Surrogate-model predictions

SrSn2As2(0001) [R-3m] on Mo3Ge(100) [Pm-3n]; estimated r²SCAN+rVV10; work of separation (WoS): 2.24 J/m2
BaS(100) [Fm-3m] on Ag2O(110) [Pn-3m]; estimated r²SCAN+rVV10; work of separation (WoS): 1.22 J/m2
HfTe2(0001) [P-3m1] on CaMg2Sb2(0001) [P-3m1]; estimated r²SCAN+rVV10 (remark: this method failed a lab check: work of separation); work of separation (WoS): 0.41 J/m2
PtSe2(0001) [P-3m1] on NaBiO3(0001) [R-3]; estimated r²SCAN+rVV10 (remark: this method failed a lab check: work of separation); work of separation (WoS): 0.26 J/m2
Cmcm NiB(111) on R-3m Sb(0001); estimated r²SCAN+rVV10; work of separation (WoS): 1.04 J/m2
BaO(100) [Fm-3m] on SmSI(0001) [R-3m]; estimated r²SCAN+rVV10; work of separation (WoS): 0.33 J/m2
P63/mmc Zr(10-10) on R-3m KTbS2(0001); estimated r²SCAN+rVV10 (remark: this method failed a lab check: work of separation); work of separation (WoS): 0.36 J/m2
LaPd3(110) [Pm-3m] on La2O2Se(01-11) [P-3m1]; estimated r²SCAN+rVV10 (remark: this method failed a lab check: work of separation); work of separation (WoS): 1.39 J/m2
Ti(0001) [P63/mmc] on KLaO2(10-14) [R-3m]; estimated r²SCAN+rVV10 (remark: this method failed a lab check: work of separation); work of separation (WoS): 1.27 J/m2
ZrS(001) [P4/nmm] on PtGe2(010) [Pnnm]; estimated r²SCAN+rVV10; work of separation (WoS): 1.25 J/m2
Fd-3m LaPt2(110) on Cc Cu2SiSe3(010); estimated r²SCAN+rVV10 (remark: this method failed a lab check: work of separation); work of separation (WoS): 2.13 J/m2
TiIr3(100) [Pm-3m] on TiTe2(0001) [P-3m1]; estimated r²SCAN+rVV10; work of separation (WoS): 2.03 J/m2
LaZn(110) [Pm-3m] on SrPd5(0001) [P6/mmm]; estimated r²SCAN+rVV10; work of separation (WoS): 3.75 J/m2
TbHg(110) [Pm-3m] on TiO2(101) [I41/amd]; estimated r²SCAN+rVV10 (remark: this method failed a lab check: work of separation); work of separation (WoS): 2.34 J/m2
Hf3Ge2(100) [P4/mbm] on In(110) [I4/mmm]; estimated r²SCAN+rVV10; work of separation (WoS): 2.33 J/m2
RuO2(110) [P42/mnm] on NbB2(0001) [P6/mmm]; estimated r²SCAN+rVV10; work of separation (WoS): 4.8 J/m2
film of Ni(001) on Ta3N5(110); estimated r²SCAN+rVV10 (remark: this method failed its lab check); interfacial cleavage energy: 2.48 J/m2
Pm-3m Pd3Sn(100) on Cmcm ZrSi2(010); estimated r²SCAN+rVV10; work of separation (WoS): 4.36 J/m2
P63/mmc AuSn(10-11) on Pnma BiF3(010); estimated r²SCAN+rVV10 (remark: this method failed a lab check: work of separation); work of separation (WoS): 0.45 J/m2
CoAl(110) on LiNbO3(11−20) (lithium niobate structure); estimated r²SCAN+rVV10 (remark: this method failed a lab check: a work of adhesion's change between two substrates); interfacial cleavage energy: 1.38 J/m2
P63/mmc Mg(0001) on I-42d SiO2(110); estimated r²SCAN+rVV10 (remark: this method failed a lab check: work of separation); work of separation (WoS): 1.78 J/m2
I4/mmm Sr4P2O(001) on C2/c LiTa3O8(110); estimated r²SCAN+rVV10; work of separation (WoS): 0.8 J/m2
BAsO4(100) [I-4] on RbCaF3(100) [Pm-3m]; estimated r²SCAN+rVV10; work of separation (WoS): 0.36 J/m2
RuAl(110) [Pm-3m] on AlGaAs2(112) [P-4m2] [zincblende (110)]; estimated r²SCAN+rVV10 (remark: this method failed a lab check: work of separation); work of separation (WoS): 2.18 J/m2